Output of a DFT surrogate for materials that may not exist (not first-principles results):

At the ML-r2SCAN level, orthorhombic Au8Ga2Al3Mg4 (#63) shows an interband part of Im ε(ω) at a photon energy of 0.5 eV of 130. According to ML-r2SCAN+rVV10, tetragonal Zr2SrTe4 (#123) has an interband part of Im ε(ω) at a photon energy of 0.5 eV of 11.7. At the ML-r2SCAN level, tetragonal Cu4Sr3Eu (#123) shows an interband part of Im ε(ω) at a photon energy of 0.5 eV of 41.1. According to ML-r2SCAN, tetragonal InAu2Co2 (#127) has an interband part of Im ε(ω) at a photon energy of 0.5 eV of 61.